# Machine-learning estimates

1. cubic Li2S(111) grown on monoclinic Ag2SiS3(001): ML-r2SCAN+rVV10 (remark: this method failed a lab check) work of separation per unit area 0.5 J/m²
2. WIr contact on CdSe(000-1): ML-r2SCAN with HSE06 band edges (remark: this method failed a lab check) n-SBH 0.3 eV
3. Ba2Au3Si (Pmm2), (010) surface: ML-r²SCAN γ_surf 0.7 J/m²
4. IrGa on GaN(10-10): ML-r²SCAN interface energy per unit area 1.2 J/m²
5. Sr-Cd-Sn compound SrCdSn (Pnma): ML-r²SCAN shear elastic modulus 26 GPa
6. a-Ga0.56La0.44O0.913N0.391: ML-r²SCAN (remark: a learned potential made the glass) per-atom formation energy -2.3 eV per atom
7. PbNb2Te4 bilayer: ML-r2SCAN+rVV10 (remark: this method failed a lab check) separation energy per unit area 0.38 J/m²
8. Rh3ZnC (rhodium zinc carbide) (Pm-3m): ML-r²SCAN intraband plasma frequency 3.8 eV
9. BaLaHO2 (Fmm2): ML-r²SCAN predicted band gap E_g 3.6 eV
10. a-(TeO2)0.497(ZrO2)0.444(Al2O3)0.058: ML-r²SCAN (remark: a learned potential made the glass) ε_s 17
11. EuAcAlO4 (europium actinium aluminum oxide) (I4mm): ML-HSE06 predicted band gap E_g 1.6 eV
12. Zn3SeS2 (Fdd2), point defect V_Zn, growth conditions giving the lowest defect formation energy: ML-r2SCAN+rVV10 with HSE06 band edges (remark: further charges may be stable) defect formation enthalpy with the Fermi energy at midgap 1.2 eV
13. Ge/SiGe (Ge fraction 0.46875) heterostructure on GaAs(001): ML-HSE06 with spin–orbit coupling (remark: this method failed a lab check) CBO (Si0.53125Ge0.46875 relative to Ge) -0.3 eV
14. Cmcm CaTi2O4(001) on Pm-3m LaAlO3(110): ML-r2SCAN+rVV10 (remark: this method failed a lab check) work of separation per unit area 1.9 J/m²
15. Si9H7NO4Au (C2/c), point defect Cl_O: ML-HSE06 (remark: further charges may be stable) donor level (+1/0) above E_v 1.8 eV
16. Sc4Pt7As6 (Im-3m): ML-r²SCAN predicted band gap E_g 0.0 eV
17. Ti-Mo-Ga compound Ti4MoGa3 (I4/mmm), (001) surface: ML-r²SCAN γ_surf 2.1 J/m²
18. CaO3 (calcium oxide) (Pmmm): ML-r²SCAN static k value 10
19. RbYCuSe3 (rubidium yttrium copper selenide) (P21/m): ML-r2SCAN+rVV10 incompressibility 31 GPa
20. GaHf2AsO8(201) slab (C222): ML-r²SCAN γ_surf 1.2 J/m²
21. BaMg2N2 (barium magnesium nitride) (P-3m1), (01-11) surface: ML-r2SCAN+rVV10 γ_surf 0.7 J/m²
22. Sr16Ni15RuO48 (strontium nickel ruthenium oxide) (P1), point defect V_Sr, growth conditions giving the lowest defect formation energy: ML-r2SCAN with HSE06 band edges (remark: further charges may be stable) defect formation enthalpy with the Fermi energy at midgap 2.9 eV
23. SrNiSi2O6 (C2/c): ML-GW (G0W0@r2SCAN) predicted band gap E_g 6.0 eV
24. orthorhombic Pd3Te2(010) grown on CaCu5-type YCo5(0001): ML-r2SCAN+rVV10 (remark: this method failed a lab check) work of separation per unit area 3.1 J/m²